Surrogate-model predictions

WSi₂(110) covered by In(101); surrogate r²SCAN+rVV10; work of separation W_sep 1.85 J/m2
Fm-3m Ir2P(111) on Fm-3m BaSe(100); surrogate r²SCAN+rVV10 (remark: this method failed a lab check: work of separation); work of separation W_sep 1.19 J/m2